# Properties predicted by machine learning for materials that may not exist (not calculations)

Calculations on Hf3Al2In3 (P-62m) with ML-r2SCAN yield a solar absorptivity of the opaque material of 44.8 %.
Calculations on Y2ScSi5Ge2Pd4Pt2 (P3) with ML-r2SCAN yield a solar absorptivity of the opaque material of 47.3 %.
With ML-r2SCAN, we obtain for Ba2Pd3CuSn4 (P-4m2) a solar absorptivity of the opaque material of 37.1 %.
With ML-r2SCAN, we obtain for Sr4In4Ga8IrPd (Pm) a solar absorptivity of the opaque material of 37.7 %.